Machine-learning estimates, not calculations

When the C_N-P_Ga complex in wurtzite GaN [P63mc] is calculated with surrogate HSE06, the energy lowering upon pairing, C_N(-1) + P_Ga(+2) → C_N–P_Ga(+1) is 1.74 eV.

We ran ML-estimated HSE06 on the first-neighbour pair formed by S at a site normally held by N and Mo on the Al sublattice in w-AlN and found that its binding energy for E_F pinned at the conduction band's bottom is 1.87 eV.